Surrogate-model predictions

compound & theory & work of separation [J/m²] \\
\hline
R-3m NaTlO2(10-14) on Fd-3m CoAl2O4(110) & surrogate r2SCAN+rVV10 & 1.12 \\
Nb4O5(201) [P42/nmc] on Hf3AlN(001) [Cmcm] & surrogate r2SCAN+rVV10 & 2.98 \\